NaCaAuF₆ [#7] (T = 300 K) was studied in ML-r2SCAN+U, where its lattice thermal conductivity (c) equals 1.26 W/(m K).
Within ML-r2SCAN meta-GGA, RbErAs4S8 [P-1] (at 300 K) is found to have a lattice thermal conductivity (c) of 0.57 W/(m K).
Within ML-r2SCAN+U, YMn₂V₂CoO₉ [#185] (T = 300 K) is found to have a lattice thermal conductivity (c) of 3.23 W/(m K).
melilite-type Pr₂Be₂GeO₇ (T = 300 K) was studied in ML-r2SCAN meta-GGA, where its lattice thermal conductivity (c) equals 7.8 W/(m K).
CaPa₂CrP₃O₁₆ [#1] (T = 300 K) was studied in ML-r2SCAN+U, where its lattice thermal conductivity (c) equals 1.42 W/(m K).
Within ML-r2SCAN+U, InAsO₄ (indium arsenate) [#15] (T = 300 K) is found to have a lattice thermal conductivity (c) of 6.6 W/(m K).
ZnGa₂SiN₄ [#31] (T = 300 K) was studied in ML-r2SCAN meta-GGA, where its lattice thermal conductivity (c) equals 80 W/(m K).
Within ML-r2SCAN meta-GGA, KInSi₂O₆ [#15] (T = 300 K) is found to have a lattice thermal conductivity (c) of 7.3 W/(m K).
Within ML-r2SCAN meta-GGA, CaGd2Po4 [P-1] (at 300 K) is found to have a lattice thermal conductivity (c) of 1.81 W/(m K).
NaNi₂CoO₄ [#11] (T = 300 K) was studied in ML-r2SCAN+U, where its lattice thermal conductivity (c) equals 12.4 W/(m K).
Na₄MnGe₃Se₆S₂ [#119] (T = 300 K) was studied in ML-r2SCAN meta-GGA, where its lattice thermal conductivity (c) equals 0.68 W/(m K).
Ca₄TiO₅ [#63] (T = 300 K) was studied in ML-r2SCAN+U, where its lattice thermal conductivity (c) equals 12.3 W/(m K).